Machine-learning estimates, not calculations

estimated HSE06 run on 4H-SiC, complex formed by a substitutional As impurity at the Si site and an interstitial Fe atom (As_Si–Fe_i) finished: complex binding energy (> 0 is attractive) for Fermi level in the middle of the gap = -0.5 eV
surrogate HSE06 run on m-HfO2, complex formed by a substitutional Re impurity at the Hf site and an interstitial Fe atom (Re_Hf–Fe_i) finished: complex binding energy (> 0 is attractive) for Re_Hf^{3+} + Fe_i^{2+} ⇌ (Re_Hf-Fe_i)^{5+} = -1.05 eV